{"formula": "CuInTe2(001) contacted by ZrNi3(10-10)", "xc": "ML-r2SCAN+rVV10 with HSE06 band edges", "remark": "this method failed a lab check", "barrier height Φ_Bn [eV]": 0.54}
{"formula": "Fm-3m Au(100) on Pmn21 Ag3AsS4(110)", "xc": "ML-r2SCAN+rVV10 with HSE06 band edges", "remark": "this method failed a lab check", "barrier height Φ_Bn [eV]": 0.57}
{"formula": "C2/m TaTe2(20-1) on P4/nmm PbBrF(001)", "xc": "ML-r2SCAN+rVV10 with HSE06 band edges", "remark": "this method failed a lab check", "barrier height Φ_Bn [eV]": 0.67}
{"formula": "As2Te3(001) contacted by CoSi2(111)", "xc": "ML-r2SCAN+rVV10 with HSE06 band edges", "remark": "this method failed a lab check", "barrier height Φ_Bn [eV]": 0.23}
{"formula": "BaHfN2(001) contacted by IrO2(100)", "xc": "ML-r2SCAN+rVV10 with HSE06 band edges", "remark": "this method failed a lab check", "barrier height Φ_Bn [eV]": 1.78}
{"formula": "cubic C(110) contacted by TiC(100)", "xc": "ML-r2SCAN+rVV10 with HSE06 band edges", "remark": "this method failed a lab check", "barrier height Φ_Bn [eV]": 4.16}
{"formula": "P63/mmc Nb4AlC3(0001) on Fd-3m Ge(100)", "xc": "ML-r2SCAN+rVV10 with HSE06 band edges", "remark": "this method failed a lab check", "barrier height Φ_Bn [eV]": 0.57}
{"formula": "PbS(100) contacted by WN(10-12)", "xc": "ML-r2SCAN+rVV10 with HSE06 band edges", "remark": "this method failed a lab check", "barrier height Φ_Bn [eV]": -0.08}
{"formula": "Fm-3m Pt(110) on P4/nmm TmOI(001), fit 2", "xc": "ML-r2SCAN+rVV10 with HSE06 band edges", "remark": "this method failed a lab check; 4f levels left out", "barrier height Φ_Bn [eV]": 1.59}
{"formula": "LaBr3(10-10) contacted by Zr(0001)", "xc": "ML-r2SCAN+rVV10 with HSE06 band edges", "remark": "this method failed a lab check", "barrier height Φ_Bn [eV]": 1.00}
{"formula": "P6322 Ni3N(0001) on R-3m CaGa2As2(10-14), fit 2", "xc": "ML-r2SCAN+rVV10 with HSE06 band edges", "remark": "this method failed a lab check", "barrier height Φ_Bn [eV]": 0.71}
{"formula": "BaAgP(10-10) contacted by ScGe2(010)", "xc": "ML-r2SCAN+rVV10 with HSE06 band edges", "remark": "this method failed a lab check", "barrier height Φ_Bn [eV]": 0.67}
{"formula": "ZnF2(101) contacted by ErMg(110)", "xc": "ML-r2SCAN+rVV10 with HSE06 band edges", "remark": "this method failed a lab check; 4f levels left out", "barrier height Φ_Bn [eV]": 0.69}
{"formula": "P63/mmc Ti3Al(10-10) on R-3m MgCN2(01-12)", "xc": "ML-r2SCAN+rVV10 with HSE06 band edges", "remark": "this method failed a lab check", "barrier height Φ_Bn [eV]": 1.69}
{"formula": "P4/mmm TaRu(101) on Fm-3m BaS(100)", "xc": "ML-r2SCAN+rVV10 with HSE06 band edges", "remark": "this method failed a lab check", "barrier height Φ_Bn [eV]": 0.18}
{"formula": "I4/mmm MoSi2(101) on P-4m2 AlInP2(112) [zincblende (110)]", "xc": "ML-r2SCAN+rVV10 with HSE06 band edges", "remark": "this method failed a lab check", "barrier height Φ_Bn [eV]": 0.78}
{"formula": "In4Se3(010) contacted by Zn(10-10)", "xc": "ML-r2SCAN+rVV10 with HSE06 band edges", "remark": "this method failed a lab check", "barrier height Φ_Bn [eV]": 0.12}
{"formula": "B6O(0001) contacted by NbSe2(0001), lattice match 3", "xc": "ML-r2SCAN+rVV10 with HSE06 band edges", "remark": "this method failed a lab check", "barrier height Φ_Bn [eV]": 0.09}
{"formula": "CaMoO4(001) contacted by Ti8C5(01-12)", "xc": "ML-r2SCAN+rVV10 with HSE06 band edges", "remark": "this method failed a lab check", "barrier height Φ_Bn [eV]": 0.50}
{"formula": "Li3Sb(111) contacted by Ag3Sn(001)", "xc": "ML-r2SCAN+rVV10 with HSE06 band edges", "remark": "this method failed a lab check", "barrier height Φ_Bn [eV]": 0.92}
{"formula": "Cu2CdSiSe4(010) contacted by Pd2Si(10-10)", "xc": "ML-r2SCAN+rVV10 with HSE06 band edges", "remark": "this method failed a lab check", "barrier height Φ_Bn [eV]": 0.55}
{"formula": "Ag2SiO3(001) contacted by LiTl(110)", "xc": "ML-r2SCAN+rVV10 with HSE06 band edges", "remark": "this method failed a lab check", "barrier height Φ_Bn [eV]": 0.35}
{"formula": "HfO2(010) [Pbca] contacted by Re(10-10)", "xc": "ML-r2SCAN+rVV10 with HSE06 band edges", "remark": "this method failed a lab check", "barrier height Φ_Bn [eV]": 1.75}
{"formula": "tetragonal BaTiO3(100) contacted by ZrAl3(001)", "xc": "ML-r2SCAN+rVV10 with HSE06 band edges", "remark": "this method failed a lab check", "barrier height Φ_Bn [eV]": 0.17}